These calculated values have been blurred a little, so none is exact.

The approximate r2SCAN data give the migration barrier in the (0 0 1) plane for interstitial Cr diffusion in wurtzite AlN (charge state +3, unpaired electrons: 3) as 2.41 eV.
The predicted E_CBM - E(2-/3-) for a pair made of the O self-interstitial and Hf incorporated on the Al sublattice in sapphire (Al₂O₃) (remark: the host may rearrange around Hf_Al–O_i(-2); the host may rearrange around Hf_Al–O_i(-3); at or just beyond a band edge in HSE06), using approximate HSE06, is about -0.36 eV.
With exchange and correlation described by approximate HSE06, the pairing energy (> 0 is attractive) for neutral defects for a pair made of Sn incorporated on the Ga sublattice and Mg incorporated on the Ga sublattice in wurtzite GaN (P6₃mc) is 3.4 eV.
The approximate PBE0 functional places the E(3+/2+) - E_VBM for a pair made of Si incorporated on the Y sublattice and N incorporated on the O sublattice in cubic Y₂O₃ at 2.27 eV.
With the approximate HSE06+SOC functional, the valence band lineup (Al₀.₅Ga₀.₅N measured from In₀.₁₂₅Al₀.₁₂₅Ga₀.₇₅N) for the AlₓGa₁₋ₓN (x = 0.5)/In₀.₁₂₅Al₀.₁₂₅Ga₀.₇₅N interface, coherently strained to (0001)-oriented GaN (remark: this method failed a lab check: barrier for holes) works out to about -0.4 eV.
Entry for Ca on Al's site next to N on O's site in α-Al2O3 (R-3c): approximate HSE06 metastable donor ionization energy (+/0) = 7.2 eV.
The approximate HSE06 value of the energy of the highest saddle point for an impurity jump for Va(Ca)-mediated Na(Ca) diffusion in fluorite-type CaF₂ (charge state -3) (remark: The guest and the vacancy have formal charges of one sign, so they may repel, and be kept together only by the definition) is 1.30 eV.
For InS(100) covered by rhombohedral LaAlO₃(101̄4), approximate r2SCAN+rVV10 with HSE06 band edges gives the conduction band lineup (LaAlO₃ measured from InS) as 2.32 eV.
Going by approximate HSE06+SOC, the valence band lineup (Ge measured from MgS) for the Ge/MgS interface, coherently strained to (110)-oriented GaAs should be 3.3 eV.
Note on a pair made of Sn incorporated on the Si sublattice and F incorporated on the O sublattice in alpha-quartz SiO₂ (remark: the host may rearrange around F_O–Sn_Si(-1)): acceptor ionization energy (0/-) with approximate r2SCAN is about 2.89 eV.
The value we adopt for the approximate r2SCAN+rVV10 with HSE06 band edges valence band lineup (antimonene measured from SnSe₂) of SnSe2 on antimonene (remark: unreliable, as it has next to no gap; this method failed a lab check: barrier for holes) is about 1.31 eV.
Evaluating the E_CBM - E(0/-) for F on O's site next to Ti on Hf's site in HfSiO4 (I41/amd) with approximate HSE06 gives about 1.6 eV.
The approximate HSE06+SOC prediction for the conduction band lineup (Al₀.₆₈₇₅Ga₀.₃₁₂₅Sb measured from InAs₀.₇₅Sb₀.₂₅) of the InAs₁₋ₓSbₓ (x = 0.25)/AlₓGa₁₋ₓSb (x = 0.6875) interface, coherently strained to (110)-oriented InAs₀.₆₈₇₅Sb₀.₃₁₂₅ (remark: a layer has next to no gap) is about 1.2 eV.
For reference, the approximate r2SCAN energy of the highest saddle point for an impurity jump for Va(Pt)-mediated W(Pt) diffusion in fcc Pt is 2.69 eV.
Going by approximate r2SCAN, the band offset shift (GaAs − Ge) for interstitial oxygen at the interface of GaAs grown on (001)-oriented germanium (at a coverage of 0.78 × 10¹⁴ atoms cm⁻²) (remark: a nearly equal site gives another shift) should be 0.02 eV.
